compound & space group & system & method & E$_f$ (close antisite pair) [eV] \\
\hline
SiAs2Se7 & P-1 & As and Si on each other's sites, charge: 0 & ML-r2SCAN+rVV10 & 1.3 \\